Output of a DFT surrogate for possibly hypothetical materials (not calculations).

Calculations on a neutral Co vacancy in Co7NiSi16 in Fm-3m (Co-rich) with ML-r2SCAN meta-GGA yield a formation energy of 1.9 eV.
Calculations on Hf2OsIn in Fm-3m, no. 225 with ML-r2SCAN meta-GGA yield a bulk modulus of 159 GPa.
With ML-r2SCAN+rVV10, we obtain for C11H13Cl2N3OPt in P-1 a formation energy of -0.2 eV/atom.
With ML-r2SCAN with HSE06 band edges, we obtain for the Gd–3C-SiC(001) interface (remark: this method failed a lab check; 4f levels left out) an electron barrier of 0.4 eV.